Output of a DFT surrogate for real and hypothetical materials (not first-principles results):

According to ML-r²SCAN+rVV10 with HSE06 band edges, tetragonal Ba2TiSi2O8(110) deposited on half-Heusler TaRuSb(110) has a valence band offset ΔEv (positive if lower in TaRuSb) of -4.1 eV.